Approximate values from a learned model for materials that may not exist:

ML-DFT-r2SCAN run on ZrCo2Ni [P21/m] finished: incompressibility = 167 GPa
an ML model of the study of adsorption in HSE06+D4 (starting from r²SCAN's structures) run on (112)-oriented orthorhombic HfRh₂SiC surface [Cmcm, #63] finished: ΔE_H* (HSE06+D4) = -0.88 eV
ML-DFT-r2SCAN run on A15 Nb, dilute Y impurity finished: enthalpy of dissolution of the solute from its elemental form = 1.31 eV
ML-r²SCAN+U and HSE06 run on triclinic Ca₂VWO₆ [P1, #1] finished: ε_s = 22.9